Estimates, from a fitted model

ML-estimated band gap [eV]:
Ga2CuH0.75Cl7.25: 4.09
Cu2Ca(BO3)2: 2.62
La4GeS4O4: 2.73
Cd0.07Ba0.93O (cadmium barium oxide): 4.01
SnSTe: 0.92
CsTe0.16Ge0.84Br3: 2.16
Zn3As1.19P0.81: 1.00
FeBi2S4: 0.65
Pb0.75Ca0.25BiO2Br: 2.60
AgAl0.02Ga0.98O2: 2.54
Er3Mg0.5Si0.96Sn0.04S7: 2.67
Si0.25C0.75: 3.15
Rb2Ge2S5: 3.03
In0.1Tl0.9Br (indium thallium bromide): 2.62
Sr0.25Ca0.75TiN2 (strontium calcium titanium nitride): 1.63
CsLuSe2: 3.13